Estimates, from a fitted model

For each compound: ML-estimated band gap [eV]; ML-estimated Debye temperature [K]; ML-estimated average volume per atom [Å³]; ML-estimated total thermal conductivity [W/(m K)]
Gd$_{8}$S$_{15}$Sb$_{2}$ 2.1 264 22.7 0.82
AlAs$_{0.94}$Co$_{0.06}$ 1.9 369 22.2 14.0
MgNiO$_{7}$P$_{2}$ 4.9 616 10.63 4.18
Ca$_{2}$CdAl$_{0.44}$Ga$_{0.56}$O$_{5}$ (Pnma, No. 62) 3.9 441 13.29 2.77
Cs$_{1.75}$K$_{0.25}$Zn$_{3}$O$_{4}$ (Ibam, No. 72) 3.5 284 16.72 1.56
Zn$_{0.5}$Hg$_{0.5}$Te 0.66 169 30.6 1.36
CsErS$_{3}$Zn 3.3 221 26.5 1.26
KScTe2 1.7 211 32.0 1.91